Learned estimates of DFT results for materials that may not exist (not simulated directly)

Formula; Space group; Case; Functional; Remark; Result
triclinic Al6Si15Pb6S2O51; P1; -; ML-r2SCAN+rVV10; -; shear modulus 39.7 GPa
PrN(100) [Fm-3m]/SrCuAs(10-12) [P6_3/mmc] stack; -; -; ML-r2SCAN+rVV10; this method failed a lab check; work of separation 1.03 J/m²
cubic Ni4CdSc2N3(1 1 0) slab; Fm-3m; -; ML-RPBE; -; adsorption energy of HCOO by RPBE -2.40 eV
monoclinic Sn2Zn2AsP3; C2; carbon-for-phosphorus substitution; ML-HSE06; further charges may be stable; transition level above valence band (0/-1) 0.02 eV
K3TbCl6; P21/c; (100) surface; ML-r2SCAN+rVV10; -; surface energy 0.27 J/m²
orthorhombic Al2Fe2Mn(1 1 0) slab; Cmmm; -; ML-LDA; -; work function 4.61 eV
Sc2Ga3Ni2Ru2W9; I23; -; ML-r2SCAN; without LO-TO splitting; highest zone-center phonon frequency 305 cm⁻¹
cubic Li4ON2; Im-3; -; ML-HSE06; -; predicted band gap 1.47 eV